Estimates, from a fitted model

For each compound: ML-estimated bandgap [electronvolts]; ML-estimated energy of formation [eV/atom]; ML-estimated atomic volume [Å³]; ML-estimated heat conductivity [W/mK]; ML-estimated Youngs modulus [GPa]
CsLaZnS3 (Cmcm) is 3.55, -1.79, 28.8, 1.0, 40.9
I8 Se3 Sn6 Zn1 is 1.70, -0.50, 34.7, 0.39, 25.1
LiCu2SbSe4 is 0.97, -0.45, 23.2, 2.0, 48.7
Ca1 Nb1 O2 P1 is 1.14, -2.46, 14.96, 3.5, 154
As1 Cs1 Mo1 O6 is 3.16, -1.87, 16.44, 1.8, 65
Cs0.38Rb1.62TlBr5 is 2.16, -1.32, 37.3, 0.37, 14.7
Al5 Li5 Te16 Zn6 is 2.63, -0.74, 28.7, 3.0, 43.2
Ba2 Fe3 In4 Sc2 Se16 is 0.97, -1.08, 26.4, 0.8, 47.6
CuSbPbS0.8Se2.2 is 0.95, -0.35, 24.8, 0.51, 42.1
Ag2MnO2 is 1.36, -0.98, 13.38, 6.3, 77
Hg3 K2 S8 Si2 is 2.87, -0.79, 25.1, 0.60, 34.2
Bi2 Na3 Sm1 is 0.10, -0.66, 29.1, 1.3, 45.3
Cd0.999Ag0.001Br is 2.69, -0.79, 29.1, 1.0, 24.1
Br1 P1 Zn2 (Pna21) is 2.80, -0.70, 23.1, 2.9, 60
Sb0.25P0.75 (R-3m) is 0.88, -0.04, 21.2, 6.8, 75
Y3AlPt3O12 is 2.13, -2.39, 11.52, 4.0, 222